Surrogate-model predictions

According to surrogate HSE, the Be_{i}-W_{Ga} complex in gallium mononitride has an Eb for W_{Ga}²⁺ + Be_{i}²⁺ -> (W_{Ga}–Be_{i})⁴⁺ (energy released on pairing) of -1.65 eV.